Estimated by a model fitted to DFT

When the P_O–Ca_Hf complex in monoclinic HfO₂ is calculated with ML-predicted DFT-HSE06 (remark: shallow levels aren't counted), the E(+1/+3) - E_VBM is 2.4 eV.
When the Y_Hf–Ag_Hf complex in tetragonal HfSiO₄ (I4₁/amd) is calculated with ML-estimated DFT-HSE06 (remark: shallow levels aren't counted), the E(-4/-3) - E_VBM is 2.58 eV.
When Ge on Si's site next to Mg on C's site in 4H-SiC (P63mc) is calculated with estimated DFT-HSE06 (remark: shallow levels aren't counted), the E(-2/-1) - E_VBM is 2.09 eV.
We ran estimated DFT-HSE06 on the Ta_In–Li_In complex in bixbyite In₂O₃ (remark: shallow levels aren't counted) and found that its E(+1/+2) - E_VBM is 0.3 eV.
When Se on N's site next to interstitial C in wurtzite GaN (P63mc) is calculated with ML-estimated DFT-HSE06 (remark: shallow levels aren't counted), the E(+1/+2) - E_VBM is 1.24 eV.
We ran ML-predicted DFT-HSE06 on the V_O–W_Hf complex in monoclinic ordered Hf₀.₅Zr₀.₅O₂ (Pc) (long-range-ordered alloy) (remark: shallow levels aren't counted) and found that its E(+3/+4) - E_VBM is 2.84 eV.
When Fe on Al's site next to interstitial Mn in alpha-Al2O3 (R-3c) is calculated with ML-estimated DFT-HSE06 (remark: shallow levels aren't counted), the E(-2/-1) - E_VBM is 7.24 eV.
When the Kᵢ–F_N complex in h-BN is calculated with ML-estimated DFT-HSE06 (remark: shallow levels aren't counted), the E(0/+1) - E_VBM is 3.46 eV.
When the Ti_In–La_Ga complex in monoclinic ZnGaInO₄ (P2/m) (long-range-ordered alloy) is calculated with ML-DFT-HSE06 (remark: shallow levels aren't counted), the E(+1/+2) - E_VBM is 0.11 eV.
When the Oᵢ–Pd_Si complex in c-Si is calculated with ML-predicted DFT-HSE06 (remark: shallow levels aren't counted), the E(0/+1) - E_VBM is 0.14 eV.
We ran ML-predicted DFT-HSE06 on Be on La's site next to interstitial O in hexagonal La2O3 (P-3m1) (remark: shallow levels aren't counted) and found that its E(-1/0) - E_VBM is 1.38 eV.
When the Cuᵢ–N_O complex in beta-Ga₂O₃ is calculated with ML-estimated DFT-HSE06 (remark: shallow levels aren't counted), the E(+2/+3) - E_VBM is 0.82 eV.
When F on As's site next to Si on Ga's site in zinc-blende GaAs (F-43m) is calculated with ML-DFT-HSE06 (remark: shallow levels aren't counted), the E(-1/+1) - E_VBM is 0.96 eV.
We ran ML-predicted DFT-HSE06 on the Hᵢ–Ba_Ge complex in tetragonal GeO₂ (remark: shallow levels aren't counted) and found that its E(+1/+2) - E_VBM is 0.22 eV.
We ran surrogate DFT-HSE06 on the Ni_Ge–Mg_Ge complex in diamond-cubic Ge (Fd-3m) (remark: shallow levels aren't counted) and found that its E(-2/-1) - E_VBM is 0.28 eV.
When the Si_N–Nb_Si complex in beta-Si₃N₄ (P6₃/m) is calculated with surrogate DFT-HSE06 (remark: shallow levels aren't counted), the E(0/+1) - E_VBM is 2.69 eV.